Surrogate-model predictions

{"compound": "AlAs(110)/NaYS₂(0001)", "method": "ML-estimated r2SCAN+rVV10", "W_sep [J/m²]": 0.27}
{"compound": "SrIn₂P₂(0001)/CaIn₂P₂(0001)", "method": "ML-estimated r2SCAN+rVV10", "W_sep [J/m²]": 2.79}
{"compound": "LaCu₂(101̄0)/BaCu₂Se₂(001)", "method": "ML-estimated r2SCAN+rVV10", "remark": "this method failed a lab check: work of separation", "W_sep [J/m²]": 2.6}
{"compound": "P63/mmc Mg(10-11) on P21/c Co2Al9(011)", "method": "ML-estimated r2SCAN+rVV10", "W_sep [J/m²]": 1.89}
{"compound": "interface between Ga(010) and rhombohedral perovskite-type LaAlO₃(101̄4)", "method": "ML-estimated r2SCAN+rVV10", "remark": "this method failed a lab check: a work of adhesion's change between two substrates", "W_sep [J/m²]": 1.11}
{"compound": "Nb₆C₅(111̄)/Ti₂AlC(0001)", "method": "ML-estimated r2SCAN+rVV10", "W_sep [J/m²]": 4.05}
{"compound": "WSe₂(0001)/Ag₂SO₄(001)", "method": "ML-estimated r2SCAN+rVV10", "W_sep [J/m²]": 0.45}
{"compound": "Yb(110)/Cu(100)", "method": "ML-estimated r2SCAN+rVV10", "W_sep [J/m²]": 2.13}
{"compound": "Ir(111) on Nb2C(01−11) (anti-CdI2 structure)", "method": "ML-estimated r2SCAN+rVV10", "remark": "this method has passed no lab check, and failed one on pairs that react", "W_sep [J/m²]": 4.9}
{"compound": "Re(0001)/TiSi₂(001) [Fddd]", "method": "ML-estimated r2SCAN+rVV10", "W_sep [J/m²]": 5.38}
{"compound": "CoSi(110)/NiMnSb(111)", "method": "ML-estimated r2SCAN+rVV10", "W_sep [J/m²]": 3.31}
{"compound": "NiSi₂(110)/TlInS₂(0001)", "method": "ML-estimated r2SCAN+rVV10", "remark": "this method failed a lab check: work of separation", "W_sep [J/m²]": 0.37}
{"compound": "interface between Ti(0001) and scheelite-type PbWO₄(101)", "method": "ML-estimated r2SCAN+rVV10", "remark": "this method failed a lab check: a work of adhesion's change between two substrates", "W_sep [J/m²]": 2.35}
{"compound": "MnAs(101̄0)/Re(101̄0)", "method": "ML-estimated r2SCAN+rVV10", "W_sep [J/m²]": 2.88}
{"compound": "I4/mmm ZrAl3(101) on F-43m GaAs(110)", "method": "ML-estimated r2SCAN+rVV10", "remark": "this method failed a lab check: work of separation", "W_sep [J/m²]": 1.77}
{"compound": "Cr₃C₂(101)/CsF(100)", "method": "ML-estimated r2SCAN+rVV10", "remark": "this method failed a lab check: work of separation", "W_sep [J/m²]": 0.66}